Surrogate-model predictions

## Fm-3m SrF2(110) on Pnma GdScO3(001)
ML-estimated r2SCAN+rVV10 results
ideal work of separation (W_sep): 1.19 J/m^2

## WC(10-10) [P-6m2]/CaAg(001) [Cmcm]
ML-estimated r2SCAN+rVV10 results
ideal work of separation (W_sep): 2.46 J/m^2

## V3Si(100) [Pm-3n]/Ti9Se2(010) [Pbam]
ML-estimated r2SCAN+rVV10 results
ideal work of separation (W_sep): 3.15 J/m^2

## Pt3Si(11-1) [C2/m]/CuSe2(010) [Pnnm]
ML-estimated r2SCAN+rVV10 results
ideal work of separation (W_sep): 1.59 J/m^2

## film of Ni(111) on Mo2B(101)
ML-estimated r2SCAN+rVV10 results
remark: this method has passed no lab check, and failed one on pairs that react
separation work: 4.55 J/m^2

## Fd-3m HfMo2(100) on I-4 Cu2ZnSnS4(100)
ML-estimated r2SCAN+rVV10 results
remark: this method failed a lab check: work of separation
ideal work of separation (W_sep): 3.88 J/m^2

## P4/mbm Hf3Si2(100) on R-3m YOF(01-12)
ML-estimated r2SCAN+rVV10 results
remark: this method failed a lab check: work of separation
ideal work of separation (W_sep): 2.1 J/m^2

## SiO2(100) [I-42d]/TeO2(100) [P4_12_12]
ML-estimated r2SCAN+rVV10 results
ideal work of separation (W_sep): 2.35 J/m^2

## R32 Ni3S2(10-11) on P4/mmm NbIr(101)
ML-estimated r2SCAN+rVV10 results
ideal work of separation (W_sep): 2.69 J/m^2

## Ba2TiSi2O8(100) [P4bm]/MnTiO3(0001) [R-3]
ML-estimated r2SCAN+rVV10 results
ideal work of separation (W_sep): 1.15 J/m^2

## SrHg(111) [Pm-3m]/LiPb(01-12) [R-3m]
ML-estimated r2SCAN+rVV10 results
ideal work of separation (W_sep): 1.08 J/m^2

## Fe(110) [Im-3m]/Bi2TeO5(100) [Aem2]
ML-estimated r2SCAN+rVV10 results
remark: this method failed a lab check: work of separation
ideal work of separation (W_sep): 2.07 J/m^2

## Fm-3m ThGe(100) on P6/mmm YCo5(0001)
ML-estimated r2SCAN+rVV10 results
ideal work of separation (W_sep): 3.31 J/m^2

## Ag(100) [Fm-3m]/ZnGa2O4(110) [Fd-3m]
ML-estimated r2SCAN+rVV10 results
remark: this method failed a lab check: work of separation
ideal work of separation (W_sep): 1.03 J/m^2

## I4/mmm SrGa4(112) on Pnma Cr3C2(001)
ML-estimated r2SCAN+rVV10 results
ideal work of separation (W_sep): 2.63 J/m^2

## Fm-3m Pb(111) on Cmcm CaAg(010)
ML-estimated r2SCAN+rVV10 results
ideal work of separation (W_sep): 1.23 J/m^2

## film of Au(111) on RhSi(110)
ML-estimated r2SCAN+rVV10 results
remark: this method has passed no lab check, and failed one on pairs that react
separation work: 2.5 J/m^2

## YSe(100) [Fm-3m]/Cd(0001) [P6_3/mmc]
ML-estimated r2SCAN+rVV10 results
ideal work of separation (W_sep): 0.88 J/m^2

## YSi2(001) [I4_1/amd]/PtP2(100) [Pa-3]
ML-estimated r2SCAN+rVV10 results
remark: this method failed a lab check: work of separation
ideal work of separation (W_sep): 2.11 J/m^2

## Sc2O2S(0001) [P6_3/mmc]/GdGaO3(110) [Pnma]
ML-estimated r2SCAN+rVV10 results
ideal work of separation (W_sep): 1.21 J/m^2

## K(111) [Im-3m]/Ta2GaC(0001) [P6_3/mmc]
ML-estimated r2SCAN+rVV10 results
ideal work of separation (W_sep): 1.06 J/m^2

## Pm-3n Nb3Au(110) on Pnma GdAlO3(100)
ML-estimated r2SCAN+rVV10 results
remark: this method failed a lab check: work of separation
ideal work of separation (W_sep): 2.5 J/m^2

## HfMo2(111) [Fd-3m]/W(111) [Im-3m]
ML-estimated r2SCAN+rVV10 results
ideal work of separation (W_sep): 5.52 J/m^2

## CdUO4(010) [Cmmm]/InSe(0001) [R3m]
ML-estimated r2SCAN+rVV10 results
ideal work of separation (W_sep): 0.27 J/m^2